{"formula": "GeCuP4O12", "sg": "C2/c", "case": "at 300 K", "xc": "ML-r²SCAN+U", "median heat-carrier speed [km s⁻¹]": 2.1}
{"formula": "KLiSe", "sg": "P4/nmm", "case": "at 300 K", "xc": "ML-r²SCAN+rVV10", "median heat-carrier speed [km s⁻¹]": 2.1}
{"formula": "SrBCl5", "sg": "P2_12_12_1", "case": "at 300 K", "xc": "ML-r2SCAN meta-GGA", "median heat-carrier speed [km s⁻¹]": 1.6}
{"formula": "K3LaSb2O6", "sg": "P-1", "case": "at 300 K", "xc": "ML-r²SCAN+U", "median heat-carrier speed [km s⁻¹]": 2.1}
{"formula": "B2O2S", "sg": "P-3m1", "case": "at 300 K", "xc": "ML-r2SCAN meta-GGA", "median heat-carrier speed [km s⁻¹]": 5.6}
{"formula": "TlGdSe2", "sg": "R-3m", "case": "at 300 K", "xc": "ML-r²SCAN+rVV10", "median heat-carrier speed [km s⁻¹]": 1.6}
{"formula": "FeNbSbO6", "sg": "P4_2nm", "case": "at 300 K", "xc": "ML-r²SCAN+U", "median heat-carrier speed [km s⁻¹]": 3.6}
{"formula": "AgIn5S8", "sg": "P2_1/m", "case": "at 300 K", "xc": "ML-r2SCAN meta-GGA", "median heat-carrier speed [km s⁻¹]": 1.8}
{"formula": "AgS2", "sg": "P2_1/c", "case": "at 300 K", "xc": "ML-r²SCAN+rVV10", "median heat-carrier speed [km s⁻¹]": 1.7}
{"formula": "Rb2Li14Zr3O14", "sg": "Immm", "case": "at 300 K", "xc": "ML-r2SCAN meta-GGA", "median heat-carrier speed [km s⁻¹]": 3.3}
{"formula": "CaYAgTeSe2", "sg": "Cmcm", "case": "at 300 K", "xc": "ML-r²SCAN+rVV10", "median heat-carrier speed [km s⁻¹]": 1.8}
{"formula": "Mg4Nb2O9", "sg": "P-3c1", "case": "at 300 K", "xc": "ML-r²SCAN+U", "median heat-carrier speed [km s⁻¹]": 4.1}
{"formula": "Ca2Bi2O2S3", "sg": "C2/m", "case": "at 300 K", "xc": "ML-r2SCAN meta-GGA", "median heat-carrier speed [km s⁻¹]": 2.0}
{"formula": "Ca2Cu2S3", "sg": "P6_3/mmc", "case": "at 300 K", "xc": "ML-r²SCAN+rVV10", "median heat-carrier speed [km s⁻¹]": 2.8}
{"formula": "Cd2GaCr3Se8", "sg": "R-3m", "case": "at 300 K", "xc": "ML-r2SCAN meta-GGA", "median heat-carrier speed [km s⁻¹]": 2.2}
{"formula": "Sr2Cd2AsPO", "sg": "Cm", "case": "at 300 K", "xc": "ML-r2SCAN meta-GGA", "median heat-carrier speed [km s⁻¹]": 2.2}
{"formula": "BaMg4TiO(NbO4)4", "sg": "P42_12", "case": "at 300 K", "xc": "ML-r2SCAN meta-GGA", "median heat-carrier speed [km s⁻¹]": 3.3}
{"formula": "Gd2Mg4O9", "sg": "P-3", "case": "at 300 K", "xc": "ML-r2SCAN meta-GGA", "median heat-carrier speed [km s⁻¹]": 3.3}
{"formula": "SrZnP2H2O6", "sg": "R3m", "case": "at 300 K", "xc": "ML-r2SCAN meta-GGA", "median heat-carrier speed [km s⁻¹]": 2.6}
{"formula": "K2Tl2P2S6", "sg": "C2/m", "case": "at 300 K", "xc": "ML-r²SCAN+rVV10", "median heat-carrier speed [km s⁻¹]": 1.4}
{"formula": "Li5Mn7O16", "sg": "P2/m", "case": "at 300 K", "xc": "ML-r²SCAN+U", "median heat-carrier speed [km s⁻¹]": 4.1}
{"formula": "Au6WO12", "sg": "R-3", "case": "at 300 K", "xc": "ML-r2SCAN meta-GGA", "median heat-carrier speed [km s⁻¹]": 1.8}
{"formula": "ZnBeO2", "sg": "Pna2_1", "case": "at 300 K", "xc": "ML-r2SCAN meta-GGA", "median heat-carrier speed [km s⁻¹]": 3.8}
{"formula": "Y(SeO3)Cl", "sg": "P2_12_12_1", "case": "at 300 K", "xc": "ML-r2SCAN meta-GGA", "median heat-carrier speed [km s⁻¹]": 2.2}